Estimated by a model fitted to DFT

bcc Nb (110) on top of delafossite PtCoO2 (0001)
functional: ML-r2SCAN+rVV10
W_sep: 6.83 J/m2

fcc Co (100) on top of tetragonal Tb2O2Te (103)
functional: ML-r2SCAN+rVV10
remark: this method failed a lab check: work of separation
W_sep: 1.71 J/m2

rhombohedral Sb2Te3 (0001) on top of scheelite-type CaZnF4 (001)
functional: ML-r2SCAN+rVV10
W_sep: 0.27 J/m2

orthorhombic FeAl3Si2 (001) on top of C49 ZrSi2 (010)
functional: ML-r2SCAN+rVV10
W_sep: 3.14 J/m2

cubic Ir (110) on top of cubic PtP2 (110)
functional: ML-r2SCAN+rVV10
remark: this method failed a lab check: work of separation
W_sep: 3.94 J/m2

tetragonal Mn2Au (110) on top of tetragonal Ta3B2 (100)
functional: ML-r2SCAN+rVV10
W_sep: 3.54 J/m2

IrO2 (101) covered by Ru (0001)
functional: ML-r2SCAN+rVV10
remark: this method has passed no lab check, and failed one on pairs that react
W_sep: 3.54 J/m2

orthorhombic Si2N2O (110) on top of cubic ZrO2 (110)
functional: ML-r2SCAN+rVV10
W_sep: 2.33 J/m2